{"compound": "Fm-3m Cu(100) on R-3m AgGaO2(01-12)", "method": "ML-r2SCAN+rVV10", "remark": "this method failed a lab check", "work of separation W_sep [J/m^2]": 1.55}
{"compound": "I4/mcm Ir3Si(101)/P-1 HfZrO4(101) [baddeleyite (-101)]", "method": "ML-r2SCAN+rVV10", "remark": "this method failed a lab check", "work of separation W_sep [J/m^2]": 1.75}
{"compound": "P63/mmc Ru(10-11) on P-3m1 SrMg2Sb2(0001)", "method": "ML-r2SCAN+rVV10", "remark": "this method failed a lab check", "work of separation W_sep [J/m^2]": 2.34}
{"compound": "P42/mnm IrO2(100) on I4/mmm Li2CN2(213)", "method": "ML-r2SCAN+rVV10", "remark": "this method failed a lab check", "work of separation W_sep [J/m^2]": 1.48}
{"compound": "P6_3/mmc Ru(0001)/I4mm Pb2ZrTiO6(110) [perovskite (100)]", "method": "ML-r2SCAN+rVV10", "remark": "this method failed a lab check", "work of separation W_sep [J/m^2]": 1.87}
{"compound": "I-42d ZnSiAs2(110)/F-43m AlSb(100), fit 2", "method": "ML-r2SCAN+rVV10", "remark": "this method failed a lab check", "work of separation W_sep [J/m^2]": 0.89}
{"compound": "P-1 CaGe2O5(10-1)/C2/c Cu6Sn5(001)", "method": "ML-r2SCAN+rVV10", "remark": "this method failed a lab check", "work of separation W_sep [J/m^2]": 1.15}
{"compound": "F-43m ScPtSb(100)/P6_3mc CdSe(10-10)", "method": "ML-r2SCAN+rVV10", "remark": "this method failed a lab check", "work of separation W_sep [J/m^2]": 1.05}
{"compound": "Cmc2_1 SrBi2Ta2O9(100)/P6_3/mmc WS2(0001)", "method": "ML-r2SCAN+rVV10", "remark": "this method failed a lab check", "work of separation W_sep [J/m^2]": 0.29}
{"compound": "P213 ZrOS(100) on Im-3m W(110), fit 2", "method": "ML-r2SCAN+rVV10", "remark": "this method failed a lab check", "work of separation W_sep [J/m^2]": 2.77}
{"compound": "I-42d CuAlSe2(110) on Cmc21 WP2(010)", "method": "ML-r2SCAN+rVV10", "remark": "this method failed a lab check", "work of separation W_sep [J/m^2]": 0.78}
{"compound": "I-42d CuInSe2(101) on Pnma Sb2Se3(100)", "method": "ML-r2SCAN+rVV10", "remark": "this method failed a lab check", "work of separation W_sep [J/m^2]": 0.30}